Rough figures, taken from calculations and perturbed at random

crystal & symmetry & system & functional & remark & energy released by the reaction Sc_Hf(0) + F_i(0) → Sc_Hf–F_i(0) [eV] \\
\hline
monoclinic HfO2 & P21/c & Sc-on-Hf substitution in the first coordination shell of F at an interstitial site & approximate HSE06 & Sc_Hf–F_i(0) can rearrange into a lower defect; the host may rearrange around Sc_Hf–F_i(0); Sc_Hf–F_i can rearrange into a lower defect; the host may rearrange around F_i(0); F_i can rearrange into a lower defect & 1.07 \\